Estimates from a network trained on simulations for possibly hypothetical materials (not calculations):

We ran ML-r2SCAN+SOC on tetragonal HgAl₂Te₄ (mercury aluminum telluride) (space group P4̄2m, #111) and found that its r2SCAN gap with the coupling is 1.10 eV.
We ran ML-hybrid DFT (HSE06) on tetragonal Mg₂Rb₃ICl₆ (space group I4/mmm, #139) and found that its estimated least direct gap is 4.96 eV.
When rhombohedral Nb₂PdB (niobium palladium boride) (space group R3̄m, #166) is calculated with ML-DFT (r2SCAN), the interband ε2 (0.5 eV) is 65.
We ran ML-r2SCAN with HSE06 band edges on V on Ge's site in Ca2Ge7O16 (space group P-4b2) (remark: further charges may be stable) and found that its transition level below conduction band (+1/0) is 2.97 eV.
We ran ML-DFT (r2SCAN) on tetragonal V-Mo-Rh compound VMo₃Rh₄ (space group I4/mmm, #139) and found that its volume is 14.2 Å³/atom.
When monoclinic Y-Ru-Ga compound Y₃Ru₂Ga₄ (space group C2/m, #12) is calculated with ML-DFT (r2SCAN), the lowest plasma frequency is 2.07 eV.
When tetragonal V-W-Al compound V₃WAl₂ (space group P4/mmm, #123) is calculated with ML-DFT (r2SCAN), the reflectance (550 nm) is 55.3 %.
We ran ML-r2SCAN+U shifted to the HSE06 gap on W3C7O13I (space group R3c) and found that its estimated onset above band gap is 0.044 eV.